Throughout this document, values are a machine-learned model's estimates of what the named functional would produce, not calculations or measurements. Some random noise has been added.

As for the Cr(110)/anti-CdI2-type Ta2C(01-12) junction incorporating 4.4 Ti atoms per square nanometre (remark: this method has passed no lab check, and failed one on pairs that react), the relaxed adhesion energy (work per area to split the interface, minimized over which surface keeps the impurity) with ML-predicted r2SCAN+rVV10 comes out at 3.8 J/m2.
Here the relaxed work of separation for Cr(110)/TiB(101) (FeB structure) with 0.42 ML of F between film and substrate (remark: this method has passed no lab check, and failed one on pairs that react) is given by ML-predicted r2SCAN+rVV10 as about 1.34 J/m².
When K2NiF4-type Sr2TiO4(001) coated with Ir(111), with an amount of N equivalent to 0.21 ML at the boundary (remark: this method failed a lab check: a work of adhesion's change between two substrates) is treated with ML-predicted r2SCAN+rVV10, the interfacial work of separation (both surfaces relaxed, impurity retained by the one that binds it more strongly) is 1.0 J/m2.
Here the work of separation (relaxed, with the impurity staying on whichever surface gives the lower energy) for TiAl(101) in contact with Ti-ended Ti5Si3(10-11) (Mn5Si3 structure) across an interface containing Cl at a dose of 3.3e14 cm^-2 (remark: this method has passed no lab check, and failed one on pairs that react) is given by ML-predicted r2SCAN+rVV10 as 1.4 J/m2.
System: the interface between Cr(110) and HfO2(-111) (baddeleyite structure) containing S at an areal density of 2.3 nm^-2 (remark: this method failed a lab check: a work of adhesion's change between two substrates); functional: ML-predicted r2SCAN+rVV10; work of separation: 1.1 J/m2.
ML-predicted r2SCAN+rVV10 | the Ca(111)/Ti-ended Ti2AlC(0001) (211 MAX structure) boundary decorated with 9.3e14 atoms/cm² of B (remark: this method has passed no lab check, and failed one on pairs that react) | separation energy per unit area (after relaxation, impurity kept on the side that minimizes the energy) | 2.9 J/m2
If ML-predicted r2SCAN is used for the Bi(0001)/niobium monoxide-type NbO(110) boundary decorated with Mn impurities at 5.0e14 cm⁻² (remark: not checked against measurements), the resulting relaxed film-substrate work of separation is 1.8 J/m2.
ML-predicted r2SCAN+rVV10 puts the film-substrate work of separation (including relaxation, with the impurity remaining on the surface where it is more stable) for the Pt(111)/Pt-ended PtCoO2(0001) (delafossite structure) interface with F at an areal density of 2.1 nm^-2 (remark: this method has passed no lab check, and failed one on pairs that react) at 3.72 J/m2.
This section concerns V(110) on PbF2(111) (fluorite structure) with Cl at a dose of 6.7e14 cm^-2 where the two meet (remark: this method failed a lab check: a work of adhesion's change between two substrates), whose work of adhesion (energy per area to part the interface into relaxed surfaces, leaving the impurity where the energy is lower) in ML-predicted r2SCAN+rVV10 is 0.8 J/m2.
System: the Ir(001)/corundum-type Al2O3(0001) interface with N at 5.1 atoms per nm² (remark: not checked against measurements); functional: ML-predicted r2SCAN; relaxed work of separation: 0.6 J/m2.
Modelling an interface holding 2.8e14 O atoms per square centimetre between Y(0001) and rock salt-type HfC(001) (remark: this method has passed no lab check, and failed one on pairs that react) with ML-predicted r2SCAN+rVV10, one finds that the relaxed work of separation is 2.5 J/m².
In this work, the separation energy per unit area (after relaxation, impurity kept on the side that minimizes the energy) for Tl(0001) on Ti-ended 211 MAX-type Ti2AlN(0001) with 1.1e15 atoms/cm² of Cl between them (remark: not checked against measurements) at the ML-predicted r2SCAN level is 0.2 J/m².
The ML-predicted r2SCAN value of the work of adhesion (energy per area to part the interface into relaxed surfaces, leaving the impurity where the energy is lower) for the Ni(111)/HfO2(001) (baddeleyite structure) interface after the addition of 1.3e15 atoms/cm² of O (remark: not checked against measurements) is about 0.6 J/m².
